Surrogate-model predictions

surrogate HSE06 run on monoclinic HfO2 in P21/c, monoclinic, zirconium–iron complex (Zr_Hf–Fe_Hf) finished: binding energy ((Fe_Hf–Zr_Hf)^1+ formed from Fe_Hf^1+ + Zr_Hf^0, > 0 is attractive) = 0 eV
estimated HSE06 run on monoclinic ZrO2 in P21/c, monoclinic, nitrogen–arsenic complex (N_O–As_Zr) (remark: shallow levels aren't counted) finished: (2-/4-) thermodynamic transition level above the valence band edge = 4.91 eV
estimated HSE06 run on wurtzite GaN, phosphorus–magnesium complex (P_Ga–Mg_Ga) finished: binding energy (E_F at the VBM, > 0 is attractive) = 0.93 eV
estimated HSE06 run on diamond cubic Si in Fd-3m, N on Si's site next to interstitial Na (remark: shallow levels aren't counted) finished: (1+/0) thermodynamic transition level above the valence band edge = 0.07 eV
ML-predicted HSE06 run on quartz (SiO2) in P3221, trigonal, chromium–beryllium complex (Cr_i–Be_i) finished: binding energy (neutral pair from neutral constituents, > 0 is attractive) = 0.89 eV
surrogate HSE06 run on α-Al2O3 in R-3c, rhombohedral, fluorine–tin complex (F_i–Sn_Al) finished: binding energy ((Sn_Al–F_i)^1+ formed from Sn_Al^1+ + F_i^0, > 0 is attractive) = 0.18 eV
surrogate HSE06 run on 4H-SiC in P63mc, hexagonal, zirconium–aluminum complex (Zr_C–Al_Si) (remark: shallow levels aren't counted) finished: (1+/0) thermodynamic transition level below the conduction band edge = 1.78 eV
ML-HSE06 run on zinc-blende GaAs, beryllium–yttrium complex (Be_i–Y_Ga) finished: binding energy ((Y_Ga–Be_i)^2+ formed from Y_Ga^0 + Be_i^2+, > 0 is attractive) = 0.25 eV
ML-estimated HSE06 run on wurtzite ZnO, nickel–vacancy complex (Ni_i–V_Zn) finished: binding energy (neutral pair from neutral constituents, > 0 is attractive) = 5.11 eV
surrogate HSE06 run on monoclinic Ga2O3, vanadium interstitial neighboring scandium on the gallium site finished: binding energy ((Sc_Ga–vanadium_i)^2+ formed from Sc_Ga^0 + vanadium_i^2+, > 0 is attractive) = 0.06 eV
surrogate HSE06 run on HfZrO4 in Pc, monoclinic, vacancy–copper complex (V_Hf–Cu_Zr), alloy with ordered site occupancy finished: binding energy ((Cu_Zr–V_Hf)^6- formed from Cu_Zr^2- + V_Hf^4-, > 0 is attractive) = -0.46 eV